Approximate values from a learned model for real and hypothetical materials (not calculations).

ML-r²SCAN run on Hf3Ge2P [Immm] finished: reflectivity (450 nm) = 46.0 %
ML-r²SCAN run on K2LaCuO6 (potassium lanthanum copper oxide) [Fm-3m] finished: average volume per atom = 14.1 A^3/atom
ML-r²SCAN run on SnZnTi2Ca4Ba2 [Pm-3m] finished: ε2 at 633 nm = 12.9
ML-r2SCAN+rVV10 run on La8Te4SeSO2 [P1] finished: stiffness matrix element C11 = 106 GPa
ML-r2SCAN+rVV10 run on PbGaN2 (lead gallium nitride) [R-3m], V_Pb⁰ defect, lead chemical potential at its upper limit finished: change in net magnetic moment = -0.02 μB
ML-r2SCAN shifted to the HSE06 gap run on LaCaNpO6 (lanthanum calcium neptunium oxide) [P-31c] finished: Abbe coefficient = 18.9
ML-r²SCAN run on BiSr2CaHg [P4/mmm] finished: reflectivity (450 nm) = 38.9 %
ML-GW (G₀W₀@r2SCAN) run on CdAlSbS [R3m] finished: bandgap calculated with spin–orbit coupling (SOC) = 1.09 eV
ML-r²SCAN run on Sr2Pd4P3 (strontium palladium phosphide) [I-4m2] finished: E = 113 GPa
ML-r²SCAN run on Th3Al2C (thorium aluminum carbide) [I4/mmm] finished: universal elastic anisotropy (AU) = 0.52
ML-r²SCAN run on Ba2Mg6SnP6 [R-3] finished: cohesive energy (E_coh) = 3.45 eV/atom
ML-r²SCAN run on WPr3O6Br3 [P6_3/m] finished: sum of infrared (IR) band intensities = 10263 km/mol
ML-r²SCAN run on ZrTa4Mn5 [P4/mmm] finished: universal elastic anisotropy (AU) = 0.48
ML-r²SCAN run on TlSr3BiO6 (thallium strontium bismuth oxide) [R-3c], at T = 300 K finished: 100 × κC/(κP + κC) = 23.8
ML-r2SCAN+rVV10 shifted to the HSE06 gap run on GeC4N2F18As2 [P2_1/c] finished: Abbe coefficient = 82
ML-r²SCAN run on La-Cu-Zn-Ca compound La2Cu3ZnCa4 [P4/m] finished: longitudinal elastic wave velocity (vl) = 3.65 km/s